These calculated values have been blurred a little, so none is exact.

With exchange and correlation described by approximate PBE0, the E_b ((Si(B)–V(B))^3- from Si(B)^- + V(B)^2-, positive means attraction) for a pair made of B-site Si and a B vacancy in h-BN (remark: Si_B–v_B(-3) may not be converged; v_B can rearrange into a lower defect) is 1.34 eV.
With exchange and correlation described by approximate DFT (r2SCAN), the E_b ((C(N)–C(N))^- from C(N)^- + C(N)^0, positive means attraction) for C on N's site next to C on N's site in Si2N2O (Cmc21) is 0.0 eV.
Applied to C on O's site next to Ca on Zr's site in monoclinic ZrO2 (P21/c) (remark: C_O(+6) may not be converged; the host may rearrange around Ca_Zr(0)), approximate hybrid DFT (HSE06) gives the E_b (Fermi level at the host's own trapped hole's level, positive means attraction) as 0.71 eV.
The table lists the approximate DFT (r2SCAN) E_b ((Fe(Ga)–Zn(Ga))^2+ from Fe(Ga)^+ + Zn(Ga)^+, positive means attraction) for a pair made of Ga-site Fe and Ga-site Zn in β-Ga2O3 (#12) as 0.56 eV.
The value we adopt for the approximate hybrid DFT (HSE06) E_b (E_F at midgap, positive means attraction) of B on Si's site next to interstitial O in 4H-SiC (P63mc) (remark: B_Si–O_i can rearrange into a lower defect) is about 0.93 eV.
With the approximate hybrid DFT (HSE06) functional, the E_b ((Al(Si)–V(C))^0 from Al(Si)^- + V(C)^+, positive means attraction) for Al on Si's site next to a vacancy of C in 4H-SiC (P63mc) works out to 1.37 eV.
